Approximate values: calculated results with some random noise added.

In this work, the binding energy (positive if they attract) (Hf_Ge(0) + v_Ge(-2) → Hf_Ge–v_Ge(-2)) for Hf on Ge's site next to a vacancy of Ge in alpha-quartz GeO2 (P3121) (remark: Hf_Ge–v_Ge(-2) can rearrange into a lower defect; v_Ge can rearrange into a lower defect) at the approximate PBE0 level is about 1.50 eV.
The approximate PBE0 data give the binding energy (positive if they attract) (O_i(+2) + O_i(+2) → O_i–O_i(+4)) for an O–O defect pair (O_i–O_i) in HZO (HfZrO4) (Pc, modeled as an ordered alloy) (remark: the host may rearrange around O_i–O_i(+4); O_i–O_i(+4) may not be converged; the host may rearrange around O_i(+2)) as about 0.5 eV.
For the binding energy (positive if they attract) (N_O(0) + v_In(-3) → N_O–v_In(-3)) for N on O's site next to a vacancy of In in InGaZnO4 (P2/m, an ordered alloy), the approximate HSE value is about -0.4 eV.
For the binding energy (positive if they attract) (Fermi level at the valence band's top) of F on O's site next to N on O's site in alpha-SnO (P4/nmm), approximate HSE yields 0.50 eV.
The value we adopt for the approximate r²SCAN binding energy (positive if they attract) (Ga_Hf(-1) + Mg_Hf(0) → Ga_Hf–Mg_Hf(-1)) of a Ga–Mg defect pair (Ga_Hf–Mg_Hf) in HZO (HfZrO4) (Pc, modeled as an ordered alloy) (remark: the host may rearrange around Ga_Hf–Mg_Hf(-1); the host may rearrange around Mg_Hf(0)) is about 0.7 eV.
Note that the approximate HSE binding energy (positive if they attract) (N_O(-1) + H_i(+1) → N_O–H_i(0)) for a N–H defect pair (N_O–H_i) in rocksalt magnesium oxide is 2.64 eV.
With the approximate HSE functional, the binding energy (positive if they attract) (Fermi level at the conduction band's bottom) for a F–Si defect pair (F_O–Si_In) in cubic indium oxide works out to about 0.60 eV.
Result for a Ge–vacancy defect pair (Ge_Y–Vac_Y) in C-type yttrium oxide (remark: Ge_Y–v_Y(-4) may not be converged), approximate HSE level, binding energy (positive if they attract) (Ge_Y(-1) + v_Y(-3) → Ge_Y–v_Y(-4)): -0.40 eV.
The binding energy (positive if they attract) (Ta_Zr(+1) + v_O(+1) → Ta_Zr–v_O(+2)) for a Ta–vacancy defect pair (Ta_Zr–Vac_O) in m-zirconia, according to approximate HSE, is about 0.47 eV.
If approximate HSE is used for a Ge–Si defect pair (Ge_Si–Si_i) in silicon-I, the resulting binding energy (positive if they attract) (Ge_Si(0) + Si_i(+2) → Ge_Si–Si_i(+2)) is -0.19 eV.
At the approximate HSE level, the binding energy (positive if they attract) (Fermi level at the conduction band's bottom) for a Sb–N defect pair (Sb_Si–N_i) in diamond cubic silicon is about 1.10 eV.
Density functional theory with approximate HSE puts the binding energy (positive if they attract) (Li_Ga(-1) + N_O(+1) → Li_Ga–N_O(0)) for a Li–N defect pair (Li_Ga–N_O) in beta-gallium oxide (C2/m) at about 1.52 eV.
At the approximate HSE level, the binding energy (positive if they attract) (Ge_Ga(+1) + Ge_Ga(+1) → Ge_Ga–Ge_Ga(+2)) for a Ge–Ge defect pair (Ge_Ga–Ge_Ga) in wurtzite gallium nitride (P63mc) is -0.80 eV.
The binding energy (positive if they attract) (Al_Ga(0) + v_Ga(-3) → Al_Ga–v_Ga(-3)) for an Al–vacancy defect pair (Al_Ga–Vac_Ga) in beta-gallium oxide (C2/m) (remark: Al_Ga–v_Ga can rearrange into a lower defect; v_Ga can rearrange into a lower defect), according to approximate HSE, is 0.11 eV.
If approximate HSE is used for Ag on Cd's site next to As on Te's site in zinc-blende CdTe (F-43m) (remark: the host may rearrange around Ag_Cd–As_Te(0); the host may rearrange around As_Te(+1)), the resulting binding energy (positive if they attract) (Ag_Cd(-1) + As_Te(+1) → Ag_Cd–As_Te(0)) is 0.8 eV.
For a Li–H defect pair (Li_Al–H_i) in wurtzite aluminum nitride (P63mc), approximate r²SCAN gives the binding energy (positive if they attract) (Li_Al(-2) + H_i(-1) → Li_Al–H_i(-3)) as about -0.6 eV.
[approximate HSE] The binding energy (positive if they attract) (Hf_Ga(+1) + v_Ga(-1) → Hf_Ga–v_Ga(0)) for a Hf–vacancy defect pair (Hf_Ga–Vac_Ga) in beta-gallium oxide (remark: Hf_Ga–v_Ga can rearrange into a lower defect; v_Ga can rearrange into a lower defect) is about 0.9 eV.
In the approximate HSE description of a Ga–Sb defect pair (Ga_Sn–Sb_Sn) in tetragonal rutile tin dioxide, the binding energy (positive if they attract) (Ga_Sn(-1) + Sb_Sn(+1) → Ga_Sn–Sb_Sn(0)) is about 0.83 eV.
